Machine-learning estimates, not calculations

Task: estimate the ML-predicted r2SCAN+rVV10 result for a beryllium (0001) coating on indium oxide (11−20) (corundum type) (remark: this method failed a lab check: a work of adhesion's change between two substrates).
Answer: interfacial cleavage energy 2.17 J/m²

Q: What does ML-predicted r2SCAN+rVV10 give for Cc Ga2Se3(010) on Fm-3m Mg2Ge(110)?
A: The work of separation (WoS) is 0.96 J/m².

Task: estimate the ML-predicted r2SCAN+rVV10 result for a Cu3Au (111) coating on Co2Si-structured dinickel silicide (100) (remark: this method has passed no lab check, and failed one on pairs that react).
Answer: interfacial cleavage energy 3 J/m²

Q: What does ML-predicted r2SCAN+rVV10 give for yttrium tetraboride (001) with a MnGa (001) overlayer?
A: The work of separation (WoS) is 4.08 J/m².

Q: What does ML-predicted r2SCAN+rVV10 give for dicalcium germanide (100) with a potassium telluride (111) overlayer?
A: The work of separation (WoS) is 0.55 J/m².

Task: estimate the ML-predicted r2SCAN+rVV10 result for Ba3In2O6 (001) with a copper antimony disulfide (001) overlayer.
Answer: work of separation (WoS) 0.54 J/m²

Task: estimate the ML-predicted r2SCAN+rVV10 result for PtCoO2 (11-20) with a titanium digermanide (111) overlayer.
Answer: work of separation (WoS) 2.55 J/m²

Task: estimate the ML-predicted r2SCAN+rVV10 result for boron (10-11) with a CoGa3 (111) overlayer (remark: this method failed a lab check: work of separation).
Answer: work of separation (WoS) 2.82 J/m²

Task: estimate the ML-predicted r2SCAN+rVV10 result for barium molybdate (001) with an iron diphosphide (101) overlayer.
Answer: work of separation (WoS) 0.74 J/m²

Q: What does ML-predicted r2SCAN+rVV10 give for VIr3 (100) with a hexagonal niobium nitride (10-12) overlayer?
A: The work of separation (WoS) is 5.03 J/m².

Q: What does ML-predicted r2SCAN+rVV10 give for thallium fluoride (100) with a sodium tetrafluoroaluminate (010) overlayer?
A: The work of separation (WoS) is 0.2 J/m².

Task: estimate the ML-predicted r2SCAN+rVV10 result for AuSn4 (001) with a diniobium carbide (100) overlayer.
Answer: work of separation (WoS) 2.6 J/m²

Task: estimate the ML-predicted r2SCAN+rVV10 result for CaZn2P2 (0001) with a germanium (100) overlayer.
Answer: work of separation (WoS) 0.95 J/m²

Q: What does ML-predicted r2SCAN+rVV10 give for Ibam Ti6Ge5(011) on Fm-3m Pt(111)?
A: The work of separation (WoS) is 4.94 J/m².

Q: What does ML-predicted r2SCAN+rVV10 give for Cmcm ZrSi2(010) on I-42d AgInTe2(110) (remark: this method failed a lab check: work of separation)?
A: The work of separation (WoS) is 1.71 J/m².

Task: estimate the ML-predicted r2SCAN+rVV10 result for Y2BiO2 (001) with a palladium (110) overlayer.
Answer: work of separation (WoS) 3.7 J/m²

Task: estimate the ML-predicted r2SCAN+rVV10 result for LaRh (010) with a scandium monosulfide (100) overlayer.
Answer: work of separation (WoS) 0.83 J/m²

Q: What does ML-predicted r2SCAN+rVV10 give for fcc cobalt (100) with a molybdenum (100) overlayer?
A: The work of separation (WoS) is 4.4 J/m².

Q: What does ML-predicted r2SCAN+rVV10 give for Hf2N2S (01-11) with a magnesium chloride (0001) overlayer?
A: The work of separation (WoS) is 0.22 J/m².

Task: estimate the ML-predicted r2SCAN+rVV10 result for Pm-3m BaSnO3(110) on Fddd Sc2Te3(001).
Answer: work of separation (WoS) 1.44 J/m²

Task: estimate the ML-predicted r2SCAN+rVV10 result for nickel oxide (100) with a potassium zinc fluoride (110) overlayer.
Answer: work of separation (WoS) 0.86 J/m²

Q: What does ML-predicted r2SCAN+rVV10 give for Ba2OTe (001) with a Hf3Si2 (100) overlayer (remark: this method failed a lab check: work of separation)?
A: The work of separation (WoS) is 1.24 J/m².

Task: estimate the ML-predicted r2SCAN+rVV10 result for magnesium aluminate (100) with a SrHg (110) overlayer (remark: this method failed a lab check: work of separation).
Answer: work of separation (WoS) 1.77 J/m²

Task: estimate the ML-predicted r2SCAN+rVV10 result for C2/m TiO(20-1) on P-3m1 NiTe2(0001).
Answer: work of separation (WoS) 1.61 J/m²

Task: estimate the ML-predicted r2SCAN+rVV10 result for I222 Ag2BaSnS4(010) on Fm-3m HgF2(111).
Answer: work of separation (WoS) 1.1 J/m²

Q: What does ML-predicted r2SCAN+rVV10 give for Fd-3m LaRu2(111) on Fddd RuAl2(001) (remark: this method failed a lab check: work of separation)?
A: The work of separation (WoS) is 2.49 J/m².

Q: What does ML-predicted r2SCAN+rVV10 give for indium fluoride (01-12) with an yttrium hexaboride (111) overlayer (remark: this method failed a lab check: work of separation)?
A: The work of separation (WoS) is 1.04 J/m².

Q: What does ML-predicted r2SCAN+rVV10 give for C2/m Pt3Si(110) on P63/mmc Hf(0001)?
A: The work of separation (WoS) is 5.43 J/m².

Q: What does ML-predicted r2SCAN+rVV10 give for R-3m Bi(0001) on Fm-3m LaTe(100)?
A: The work of separation (WoS) is 0.7 J/m².

Q: What does ML-predicted r2SCAN+rVV10 give for magnesium bismuthate (101) with a titanium silicon carbide (0001) overlayer (remark: this method failed a lab check: work of separation)?
A: The work of separation (WoS) is 7.59 J/m².

Task: estimate the ML-predicted r2SCAN+rVV10 result for barium hexafluorostannate (11-20) with an argon (111) overlayer.
Answer: work of separation (WoS) 0.15 J/m²

Task: estimate the ML-predicted r2SCAN+rVV10 result for nickel titanate (0001) with a hexagonal cobalt (0001) overlayer (remark: this method failed a lab check: work of separation).
Answer: work of separation (WoS) 0.79 J/m²